Rough figures, taken from calculations and perturbed at random.

System: the O-W pair (O_i–W_Hf) in ordered Hf0.5Zr0.5O2 (Pc, ordered alloy); functional: approximate PBE0; binding energy Eb ((W_Hf-O_i)^-1 formed from W_Hf^+1 + O_i^-2, energy cost of separating the pair): 0.49 eV.
The 2D migration barrier in the (0 0 1) plane obtained with approximate HSE06 hybrid DFT for Si hopping between interstitial positions in hexagonal lanthanum oxide (neutral charge state) is about 1.3 eV.
When Sn hopping between interstitial positions in ordered crystalline IGZO (4+ charge state) (remark: In r2SCAN a form with the displaced host atom further from the guest, or the host further rearranged, lies up to 0.9 eV below the lowest compact form) is treated with approximate r2SCAN meta-GGA, the Em along [0 1 0] is 0.9 eV.
For the N-Ge pair (N_O–Ge_Zr) in baddeleyite (zirconia) (remark: the host may rearrange around Ge_Zr–N_O(+7); Ge_Zr–N_O(+7) may not be converged), the approximate HSE06 hybrid DFT binding energy Eb (Fermi level at the host's own trapped hole's level, energy cost of separating the pair) is about 1.57 eV.
Question: For the P-In pair (P_Te–In_Cd) in cubic cadmium telluride, what is the binding energy Eb (neutral pair from neutral constituents, energy cost of separating the pair) in approximate HSE06 hybrid DFT? Answer: about 1.49 eV.
Evaluating the VBM of InN relative to AlGaAs2 for a film of InN (11-20) [P63mc] on AlGaAs2 (100) [P-4m2] [zincblende (110)] with approximate r2SCAN+rVV10 with HSE06 band edges gives -1.4 eV.
If approximate r2SCAN with HSE06 band edges is used for the Sb/AlGaN2 (000-1) interface (remark: this method failed its lab check), the resulting Schottky barrier height for electrons is 1.65 eV.
According to approximate HSE06 + spin-orbit coupling, the CBM of In0.4375Ga0.5625P relative to AlAs0.8125P0.1875 for the interface of AlAsP (P fraction 0.1875) with InGaP (In fraction 0.4375), coherently strained to (001)-oriented GaAs equals about 0.17 eV.
